Estimates for ideal, clean interfaces

cubic Pd₃Sn(111) on fluorite-type NiSi₂(111) by surrogate r²SCAN+rVV10 -> work of interfacial separation 2.69 J/m2
cubic Pd₁₆S₇(110) on cubic C(110) by surrogate r²SCAN+rVV10 (remark: this method failed a lab check: work of separation) -> work of interfacial separation 3.41 J/m2